{"formula": "CuInW2O8", "sg": "C2/c", "case": "Mg on Cu's site", "xc": "ML-hybrid DFT (HSE06)", "remark": "further charges may be stable", "transition level above valence band (+1/0) [eV]": 1.45}
{"formula": "Cd3 Se4 Zn1", "sg": "P-43m", "case": "Dy_Cd", "xc": "ML-r2SCAN+rVV10 with HSE06 band edges", "remark": "further charges may be stable; 4f levels left out", "transition level above valence band (+1/0) [eV]": 1.69}
{"formula": "Cu1 Li1 Se4 Y2", "sg": "Pmn21", "case": "Cu_Se", "xc": "ML-hybrid DFT (HSE06)", "remark": "further charges may be stable", "transition level above valence band (+1/0) [eV]": 1.68}
{"formula": "CdS", "sg": "F-43m", "case": "La on Cd's site", "xc": "ML-hybrid DFT (HSE06)", "remark": "further charges may be stable", "transition level above valence band (+1/0) [eV]": 2.10}
{"formula": "Sc5In2Ga3P4N6", "sg": "Cm", "case": "Ag on N's site", "xc": "ML-hybrid DFT (HSE06)", "remark": "further charges may be stable", "transition level above valence band (+1/0) [eV]": 0.53}
{"formula": "Se1 Te1 Zn2", "sg": "I-42d", "case": "Ni_Zn", "xc": "ML-r2SCAN+rVV10 with HSE06 band edges", "remark": "further charges may be stable", "transition level above valence band (+1/0) [eV]": 0.08}
{"formula": "Zn2AlSbSe2", "sg": "Imm2", "case": "Al on Se's site", "xc": "ML-hybrid DFT (HSE06)", "remark": "further charges may be stable", "transition level above valence band (+1/0) [eV]": 0.70}
{"formula": "B1 Sc3 Se6", "sg": "P-1", "case": "B_Se", "xc": "ML-r2SCAN with HSE06 band edges", "remark": "further charges may be stable", "transition level above valence band (+1/0) [eV]": 1.16}
{"formula": "Ca6TiO8", "sg": "Fm-3m", "case": "N on O's site", "xc": "ML-hybrid DFT (HSE06)", "remark": "further charges may be stable", "transition level above valence band (+1/0) [eV]": 1.51}
{"formula": "Cd3 Hg1 S4", "sg": "P-4m2", "case": "In_Cd", "xc": "ML-hybrid DFT (HSE06)", "remark": "further charges may be stable", "transition level above valence band (+1/0) [eV]": 1.61}
{"formula": "Sr2InV3O11", "sg": "P-1", "case": "V on In's site", "xc": "ML-hybrid DFT (HSE06)", "remark": "further charges may be stable", "transition level above valence band (+1/0) [eV]": 2.44}
{"formula": "InN", "sg": "F-43m", "case": "O on N's site", "xc": "ML-r2SCAN with HSE06 band edges", "remark": "further charges may be stable", "transition level above valence band (+1/0) [eV]": 0.51}
{"formula": "Hf3 La2 O9", "sg": "P63/m", "case": "Zr_La", "xc": "ML-r2SCAN with HSE06 band edges", "remark": "further charges may be stable", "transition level above valence band (+1/0) [eV]": 4.73}
{"formula": "S3 Zr1", "sg": "P21/m", "case": "F_S", "xc": "ML-r2SCAN+rVV10 with HSE06 band edges", "remark": "further charges may be stable", "transition level above valence band (+1/0) [eV]": 1.88}
{"formula": "Ga1 Nd3 O6", "sg": "R-3", "case": "Sn_Ga", "xc": "ML-DD-RSH-CAM", "remark": "further charges may be stable; 4f levels left out", "transition level above valence band (+1/0) [eV]": 5.55}
{"formula": "LiZnBeAlS4", "sg": "Pc", "case": "Cl on S's site", "xc": "ML-hybrid DFT (HSE06)", "remark": "further charges may be stable", "transition level above valence band (+1/0) [eV]": 3.88}
{"formula": "O3 Sn1 Zn1", "sg": "R-3", "case": "N_O", "xc": "ML-hybrid DFT (HSE06)", "remark": "further charges may be stable", "transition level above valence band (+1/0) [eV]": 0.99}
{"formula": "Rb3Sb2Br9", "sg": "P21/c", "case": "Br vacancy", "xc": "ML-hybrid DFT (HSE06)", "remark": "further charges may be stable", "transition level above valence band (+1/0) [eV]": 1.52}
{"formula": "Cd2 Hg1 Se1 Te2", "sg": "Cmc21", "case": "Pd_Cd", "xc": "ML-hybrid DFT (HSE06)", "remark": "further charges may be stable", "transition level above valence band (+1/0) [eV]": 0.08}
{"formula": "Cd3 Hg1 Se4", "sg": "Pmn21", "case": "As_Se", "xc": "ML-hybrid DFT (HSE06)", "remark": "further charges may be stable", "transition level above valence band (+1/0) [eV]": 0.17}
{"formula": "Cd2 Hg1 S1 Se2", "sg": "Cmc21", "case": "As_Se", "xc": "ML-hybrid DFT (HSE06)", "remark": "further charges may be stable", "transition level above valence band (+1/0) [eV]": 0.25}
{"formula": "Cu3 In3 O8", "sg": "P21/c", "case": "v_O", "xc": "ML-hybrid DFT (HSE06)", "remark": "further charges may be stable", "transition level above valence band (+1/0) [eV]": 1.07}
{"formula": "Mg1 O3 Ti1", "sg": "Ibca", "case": "v_O", "xc": "ML-DD-RSH-CAM", "remark": "further charges may be stable", "transition level above valence band (+1/0) [eV]": 5.08}
{"formula": "As2 Cd3 O8", "sg": "P21/c", "case": "Mo_As", "xc": "ML-r2SCAN with HSE06 band edges", "remark": "further charges may be stable", "transition level above valence band (+1/0) [eV]": 3.45}
{"formula": "Ca2 O7 Sb2", "sg": "Imma", "case": "As_Sb", "xc": "ML-hybrid DFT (HSE06)", "remark": "further charges may be stable", "transition level above valence band (+1/0) [eV]": 0.67}
{"formula": "Cd3 Hg7 S11 Se3", "sg": "R-3m", "case": "v_Hg", "xc": "ML-r2SCAN+rVV10 with HSE06 band edges", "remark": "further charges may be stable", "transition level above valence band (+1/0) [eV]": 0.46}
{"formula": "Ba4 Nb2 O9", "sg": "P21/c", "case": "Nb_Ba", "xc": "ML-hybrid DFT (HSE06)", "remark": "further charges may be stable", "transition level above valence band (+1/0) [eV]": 4.05}
{"formula": "Cd4 Se3 Te1", "sg": "R3m", "case": "Li_i", "xc": "ML-r2SCAN+rVV10 with HSE06 band edges", "remark": "further charges may be stable", "transition level above valence band (+1/0) [eV]": 0.92}
{"formula": "Fe1 Li3 N2", "sg": "Pmma", "case": "v_N", "xc": "ML-hybrid DFT (HSE06)", "remark": "further charges may be stable", "transition level above valence band (+1/0) [eV]": 1.96}
{"formula": "Ga1 O3 Sc1", "sg": "P63/mmc", "case": "v_Ga", "xc": "ML-hybrid DFT (HSE06)", "remark": "further charges may be stable", "transition level above valence band (+1/0) [eV]": 1.29}
{"formula": "Gd1 Ni1 Sb1", "sg": "F-43m", "case": "Gd_i", "xc": "ML-r2SCAN with HSE06 band edges", "remark": "further charges may be stable", "transition level above valence band (+1/0) [eV]": 0.41}
{"formula": "F3 K1 Mg1", "sg": "Pm-3m", "case": "O_F", "xc": "ML-r2SCAN with HSE06 band edges", "remark": "further charges may be stable", "transition level above valence band (+1/0) [eV]": 1.63}